Within ML-r²SCAN+rVV10 with HSE06 band edges, an α-W(100) contact to chalcopyrite CaGeN2(001), fit 2 (remark: this method failed a lab check) is found to have a φ_Bn of 1.82 eV.

Within ML-r²SCAN+rVV10 with HSE06 band edges, a tetragonal V8N(100) contact to cubic CsPbF3(100) (remark: this method failed a lab check) is found to have a φ_Bn of 1.55 eV.

Within ML-r²SCAN+rVV10 with HSE06 band edges, a hexagonal TaB2(10-11) contact to corundum-type Mg4Nb2O9(0001) (remark: this method failed a lab check) is found to have a φ_Bn of 2.00 eV.

Within ML-r²SCAN+rVV10 with HSE06 band edges, Pm-3m YbHg(100) on Fm-3m CrN(100) (remark: this method failed a lab check) is found to have a φ_Bn of 0.45 eV.